ML-r²SCAN+rVV10 predicts that YSi(010)/KErTe2(10-14) (remark: this method failed a lab check) has a work of separation of 0.80 J m-2. ML-r²SCAN+rVV10 predicts that Sb2Te3(0001)/Pd2Si(0001) (remark: this method failed a lab check) has a work of separation of 1.16 J m-2. ML-r²SCAN+rVV10 gives NaCl(100)/LaPd3(100), coincidence cell 3 (remark: this method failed a lab check) a work of separation of 0.85 J m-2. ML-r²SCAN+rVV10 gives P63/mmc PtSn(10-10) on F-43m BN(100), fit 2 (remark: this method failed a lab check) a work of separation of 1.48 J m-2. ML-r²SCAN+rVV10 gives Bi2TeO5(100)/GeSe(001) (remark: this method failed a lab check) a work of separation of 0.33 J m-2. ML-r²SCAN+rVV10 gives Tb(0001)/YScO3(001) (remark: this method failed a lab check) a work of separation of 2.08 J m-2. ML-r²SCAN+rVV10 predicts that NiSi2(111)/NbSb2(001) (remark: this method failed a lab check) has a work of separation of 2.52 J m-2. ML-r²SCAN+rVV10 predicts that P6422 TaSi2(10-10) on I4/mmm K2HgO2(001) (remark: this method failed a lab check) has a work of separation of 1.94 J m-2. ML-r²SCAN+rVV10 gives cubic C(111)/PbF2(110) (remark: this method failed a lab check) a work of separation of 1.04 J m-2. ML-r²SCAN+rVV10 gives ZnCN2(110)/Mo2N(100), coincidence cell 2 (remark: this method failed a lab check) a work of separation of 1.47 J m-2. ML-r²SCAN+rVV10 gives SrSe(100)/Si2N2O(100), coincidence cell 2 (remark: this method failed a lab check) a work of separation of 1.59 J m-2. ML-r²SCAN+rVV10 gives ZnSiO3(110)/Na2HgO2(110) (remark: this method failed a lab check) a work of separation of 0.88 J m-2. ML-r²SCAN+rVV10 gives NaCl(100)/trigonal Si3N4(10-10) (remark: this method failed a lab check) a work of separation of 0.96 J m-2. ML-r²SCAN+rVV10 gives LaN(100)/α-W(100) (remark: this method failed a lab check) a work of separation of 2.98 J m-2. ML-r²SCAN+rVV10 predicts that Fm-3m Cu(100) on I41/a BaMoO4(101), fit 3 (remark: this method failed a lab check) has a work of separation of 0.49 J m-2. ML-r²SCAN+rVV10 gives AlAs(110)/Cu2CdSnTe4(001) (remark: this method failed a lab check) a work of separation of 0.41 J m-2. ML-r²SCAN+rVV10 predicts that perovskite CaSnO3(100)/AlInP2(100) [zincblende (110)] (remark: this method failed a lab check) has a work of separation of 2.02 J m-2. ML-r²SCAN+rVV10 predicts that Sb2Te(0001)/HfSe2(0001) (remark: this method failed a lab check) has a work of separation of 0.29 J m-2. ML-r²SCAN+rVV10 gives Al(110)/BaSnO3(110) (remark: this method failed a lab check) a work of separation of 2.25 J m-2. ML-r²SCAN+rVV10 predicts that SiTe2(0001)/K2MgH4(001), coincidence cell 2 (remark: this method failed a lab check) has a work of separation of 0.24 J m-2. ML-r²SCAN+rVV10 gives GaPO4(10-10)/Y3Ge4(001) (remark: this method failed a lab check) a work of separation of 1.45 J m-2. ML-r²SCAN+rVV10 gives PdAs2(100)/RbSmSe2(10-11) (remark: this method failed a lab check) a work of separation of 0.48 J m-2. ML-r²SCAN+rVV10 gives Sr2GeSe4(100)/InF3(0001), coincidence cell 2 (remark: this method failed a lab check) a work of separation of 1.03 J m-2. ML-r²SCAN+rVV10 predicts that I4/mcm W5Si3(110) on Cm ScAl3N4(010) [wurtzite (11-20)] (remark: this method failed a lab check) has a work of separation of 2.43 J m-2.